According to ML-DFT-r2SCAN, K2W2O7 (#1) has a hole mass of 5 m_e.